Estimated by a model fitted to DFT

Q: What does ML-estimated r²SCAN+rVV10 give for ScNi2(100) (Fd-3m)/YZn(100) (Pm-3m)?
A: The work of separation is 3.6 J/m².

Q: What does ML-estimated r²SCAN+rVV10 give for Co2FeAl(100) (Fm-3m)/Ba2SnO4(001) (I4/mmm) (remark: this method failed a lab check: work of separation)?
A: The work of separation is 0.81 J/m².